Surrogate-model predictions for possibly hypothetical materials.

compound	space group	system	method	result
CaAu3Sb	P4/nmm	neutral Ca vacancy, Ca-rich	ML-r2SCAN	formation enthalpy 3.12 eV
Ba3Sc3V12Zn7Ge9	P-3m1, trigonal	(0001) surface	ML-r2SCAN	WF 2.10 eV
Rb2CdNiF6	Fm-3m, cubic	-	ML-r²SCAN+U	estimated electronic band gap 4.35 eV
Au5Al	Cm, monoclinic	(001) surface	ML-r2SCAN	surface energy 0.91 J m⁻²